Estimated by a model fitted to DFT

Formula & Symmetry & Case & Theory & Remark & Result \\
\hline
orthorhombic YF$_3$ & - & diffusion of interstitial Pd, q=+1 & surrogate r2SCAN meta-GGA & - & migration barrier 1.27 eV \\
monoclinic HfO2 & P21/c & Mg on Hf's site next to P on Hf's site & estimated HSE06 hybrid DFT & - & binding energy (positive if they attract) (Fermi level at the host's own trapped hole's level) 0.43 eV \\
ZrHfO$_4$ & No. 7 & Mn-for-Zr substitution neighboring a B-for-Zr substitution, ordered alloy phase & ML-estimated HSE06 hybrid DFT & shallow levels aren't counted & transition level above valence band (+2/+1) 0.75 eV \\
alpha-quartz SiO$_2$ & No. 154 & interstitial Fe atom neighboring an interstitial Cu atom & ML-predicted HSE06 hybrid DFT & - & binding energy (positive if they attract) (Cu_i(-1) + Fe_i(0) → Cu_i–Fe_i(-1)) 0.8 eV \\
monoclinic ZrO$_2$ & No. 14 & Mo-for-Zr substitution neighboring a Ge-for-Zr substitution & estimated HSE06 hybrid DFT & shallow levels aren't counted & transition level below conduction band (+3/+2) 5.06 eV \\
InGaZnO4 & P2/m & Li on In's site next to W on Ga's site, an ordered alloy & ML-estimated HSE06 hybrid DFT & - & binding energy (positive if they attract) (Li_In(-2) + W_Ga(+3) → Li_In–W_Ga(+1)) 2.08 eV \\
cubic CaF$_2$ & - & Y-for-Ca substitution neighboring a Si-for-Ca substitution & ML-predicted HSE06 hybrid DFT & - & binding energy (positive if they attract) (Fermi level at mid-gap) -0.28 eV \\
BeO & P63mc & W migration by the interstitial mechanism, wurtzite, charge 0 & ML-HSE06 hybrid DFT & - & migration barrier 1.78 eV \\
wurtzite AlN & - & diffusion of interstitial Te, q=0 & estimated r2SCAN meta-GGA & - & migration barrier 1.31 eV \\
diamond (C) & - & interstitial F atom neighboring substitutional Mg & surrogate HSE06 hybrid DFT & - & binding energy (positive if they attract) (Mg_C(+1) + F_i(-1) → Mg_C–F_i(0)) 3.26 eV \\
4H-SiC & - & migration of the Ca$_{Si}$–Vac$_{Si}$ pair, q=+2 & estimated r2SCAN meta-GGA & - & migration barrier 4.9 eV \\
molybdenite (MoS$_2$) & No. 194 & W-for-Mo substitution neighboring a Be-for-Mo substitution & ML-estimated HSE06 hybrid DFT & - & binding energy (positive if they attract) (Be_Mo(-3) + W_Mo(0) → Be_Mo–W_Mo(-3)) -0.12 eV \\
rutile GeO$_2$ & No. 136 & Mg-for-Ge substitution neighboring a La-for-Ge substitution & estimated HSE06 hybrid DFT & - & binding energy (positive if they attract) (La_Ge(-1) + Mg_Ge(-2) → La_Ge–Mg_Ge(-3)) -0.68 eV \\
diamond-cubic Ge & - & migration of the Co$_{Ge}$–Vac$_{Ge}$ pair, q=-2 & ML-estimated HSE06 hybrid DFT & - & migration barrier 1.03 eV \\
diamond cubic Si & Fd-3m & interstitial H next to interstitial Ni & ML-predicted HSE06 hybrid DFT & shallow levels aren't counted & transition level above valence band (+1/-1) 0.63 eV \\
tetragonal SnO & - & Ti-for-Sn substitution neighboring a Fe-for-Sn substitution & surrogate HSE06 hybrid DFT & shallow levels aren't counted & transition level below conduction band (+1/0) 0.24 eV \\